Machine-learning estimates, not calculations

- IrGe(001)/AgAlTe2(110) interface: surrogate r2SCAN+rVV10 (remark: this method failed a lab check: work of separation) work of separation 1.1 J m⁻²
- Fm-3m Co2MnGa(100) on Fm-3m ScSe(100): surrogate r2SCAN+rVV10 work of separation 2.4 J m⁻²
- PdSb2(110)/OsAl2(101) interface: surrogate r2SCAN+rVV10 (remark: this method failed a lab check: work of separation) work of separation 2.5 J m⁻²
- Cu2ZnSnS4(001)/NaYS2(10-14) interface: surrogate r2SCAN+rVV10 work of separation 1 J m⁻²
- V(110) on top of Ti-terminated Ti5Si3(0001): surrogate r2SCAN+rVV10 (remark: this method has passed no lab check, and failed one on pairs that react) work of separation 3.9 J m⁻²
- P6/mmm ThNi2(0001) on F-43m GaAs(111)A: surrogate r2SCAN+rVV10 (remark: this method failed a lab check: work of separation) work of separation 2.7 J m⁻²
- ZrRh3(110)/V3B2(100) interface: surrogate r2SCAN+rVV10 work of separation 5.8 J m⁻²
- LaRh2(111)/Mo2GaC(0001) interface: surrogate r2SCAN+rVV10 work of separation 3.3 J m⁻²